{"compound": "amorphous As–Te–Se (18 at.% As, 10 at.% Te and 72 at.% Se)", "method": "ML-r2SCAN+rVV10", "remark": "a learned potential made the glass", "elastic modulus (E) [GPa]": 14}
{"compound": "amorphous Si-Al-B-O-N (cation ratio Si:Al:B = 55:30:15, N/(N+O) = 0.4)", "method": "ML-r2SCAN+rVV10", "remark": "a learned potential made the glass", "elastic modulus (E) [GPa]": 141}
{"compound": "amorphous Si0.221C0.779:H (14 at.% H, mass density 2.700 g cm⁻³)", "method": "ML-r2SCAN+rVV10", "remark": "a learned potential made the glass", "elastic modulus (E) [GPa]": 282}
{"compound": "amorphous AlGeBOx (Al:Ge:B = 64:24:12)", "method": "ML-r2SCAN+rVV10", "remark": "a learned potential made the glass", "elastic modulus (E) [GPa]": 124}
{"compound": "Ga–Co–Ti glass (48 at.% Ga, 29 at.% Co and 23 at.% Ti)", "method": "ML-DFT-r2SCAN", "remark": "a learned potential made the glass; the modulus is about 15% above a fully relaxed glass's", "elastic modulus (E) [GPa]": 120}
{"compound": "amorphous tellurium germanium aluminum oxide (Ge/(Te+Ge+Al) = 0.17, Al/(Te+Ge+Al) = 0.05)", "method": "ML-r2SCAN+rVV10", "remark": "a learned potential made the glass", "elastic modulus (E) [GPa]": 48}
{"compound": "amorphous GaBMgOx (Ga:B:Mg = 72:16:12)", "method": "ML-r2SCAN+rVV10", "remark": "a learned potential made the glass", "elastic modulus (E) [GPa]": 104}
{"compound": "amorphous Ni86Bi14 oxide", "method": "ML-r2SCAN+rVV10", "remark": "a learned potential made the glass", "elastic modulus (E) [GPa]": 85}
{"compound": "Cu–W glass (72 at.% Cu and 28 at.% W)", "method": "ML-DFT-r2SCAN", "remark": "a learned potential made the glass; the modulus is about 15% above a fully relaxed glass's", "elastic modulus (E) [GPa]": 119}
{"compound": "amorphous As14Ge8In57Te21", "method": "ML-r2SCAN+rVV10", "remark": "a learned potential made the glass", "elastic modulus (E) [GPa]": 40}
{"compound": "amorphous Zr–P (11 at.% Zr and 89 at.% P)", "method": "ML-DFT-r2SCAN", "remark": "a learned potential made the glass; the modulus is about 15% above a fully relaxed glass's", "elastic modulus (E) [GPa]": 59}
{"compound": "amorphous Sb31Zr10Ta59", "method": "ML-r2SCAN+rVV10", "remark": "a learned potential made the glass", "elastic modulus (E) [GPa]": 112}
{"compound": "amorphous Zr71Nb15La14 oxide", "method": "ML-r2SCAN+rVV10", "remark": "a learned potential made the glass", "elastic modulus (E) [GPa]": 121}
{"compound": "amorphous silicon lutetium oxide (Lu/(Si+Lu) = 0.23)", "method": "ML-r2SCAN+rVV10", "remark": "a learned potential made the glass", "elastic modulus (E) [GPa]": 71}
{"compound": "amorphous SiPBBaOx (Si:P:B:Ba = 34:30:29:7)", "method": "ML-r2SCAN+rVV10", "remark": "a learned potential made the glass", "elastic modulus (E) [GPa]": 45}
{"compound": "amorphous Co61Zr22Ti12K5", "method": "ML-DFT-r2SCAN", "remark": "a learned potential made the glass; the modulus is about 15% above a fully relaxed glass's", "elastic modulus (E) [GPa]": 94}
{"compound": "amorphous Zn43Sb21Ga20In16 oxide", "method": "ML-r2SCAN+rVV10", "remark": "a learned potential made the glass", "elastic modulus (E) [GPa]": 102}
{"compound": "amorphous AlYLaHfOx (Al:Y:La:Hf = 52:19:20:9)", "method": "ML-r2SCAN+rVV10", "remark": "a learned potential made the glass", "elastic modulus (E) [GPa]": 114}
{"compound": "amorphous In–Si–Te (14 at.% In, 23 at.% Si and 63 at.% Te)", "method": "ML-r2SCAN+rVV10", "remark": "a learned potential made the glass", "elastic modulus (E) [GPa]": 20}
{"compound": "amorphous hafnium gallium niobium oxide (Ga/(Hf+Ga+Nb) = 0.1, Nb/(Hf+Ga+Nb) = 0.07)", "method": "ML-r2SCAN+rVV10", "remark": "a learned potential made the glass", "elastic modulus (E) [GPa]": 143}
{"compound": "Ti–Zr glass (72 at.% Ti and 28 at.% Zr)", "method": "ML-DFT-r2SCAN", "remark": "a learned potential made the glass; the modulus is about 15% above a fully relaxed glass's", "elastic modulus (E) [GPa]": 77}
{"compound": "amorphous Sb40Ge11S49", "method": "ML-r2SCAN+rVV10", "remark": "a learned potential made the glass", "elastic modulus (E) [GPa]": 23}
{"compound": "amorphous TaWOx (Ta:W = 58:42)", "method": "ML-r2SCAN+rVV10", "remark": "a learned potential made the glass", "elastic modulus (E) [GPa]": 59}
{"compound": "amorphous titanium potassium oxide (K/(Ti+K) = 0.09)", "method": "ML-r2SCAN+rVV10", "remark": "a learned potential made the glass", "elastic modulus (E) [GPa]": 108}
{"compound": "amorphous Si-Ba-O-N (cation ratio Si:Ba = 82:18, N/(N+O) = 0.06)", "method": "ML-r2SCAN+rVV10", "remark": "a learned potential made the glass", "elastic modulus (E) [GPa]": 63}
{"compound": "amorphous boron hafnium oxide (Hf/(B+Hf) = 0.08)", "method": "ML-r2SCAN+rVV10", "remark": "a learned potential made the glass", "elastic modulus (E) [GPa]": 39}
{"compound": "amorphous Zn50W22Si17Ge11 oxide", "method": "ML-r2SCAN+rVV10", "remark": "a learned potential made the glass", "elastic modulus (E) [GPa]": 62}
{"compound": "amorphous GeZnGaWOx (Ge:Zn:Ga:W = 42:28:16:14)", "method": "ML-r2SCAN+rVV10", "remark": "a learned potential made the glass", "elastic modulus (E) [GPa]": 64}
{"compound": "amorphous As16In15Se69", "method": "ML-r2SCAN+rVV10", "remark": "a learned potential made the glass", "elastic modulus (E) [GPa]": 20}
{"compound": "amorphous Ti–Zn–Te (33 at.% Ti, 7 at.% Zn and 60 at.% Te)", "method": "ML-r2SCAN+rVV10", "remark": "a learned potential made the glass", "elastic modulus (E) [GPa]": 38}
{"compound": "amorphous Ge19Te69S12", "method": "ML-r2SCAN+rVV10", "remark": "a learned potential made the glass", "elastic modulus (E) [GPa]": 19}
{"compound": "amorphous SiBCN (atomic ratio Si:B:C:N = 53:26:14:7, mass density 2.145 g cm⁻³)", "method": "ML-r2SCAN+rVV10", "remark": "a learned potential made the glass", "elastic modulus (E) [GPa]": 125}